These calculated values have been blurred a little, so none is exact

polar orthorhombic HfO2, N_O substitutional defect adjacent to a single Ta atom replacing Hf by approximate HSE06 (remark: some electrons of N_O–Ta_Hf(-3) may be the host's own; some electrons of N_O–Ta_Hf(-4) may be the host's own) -> -3/-4 transition level relative to the CBM (downward) 0.25 eV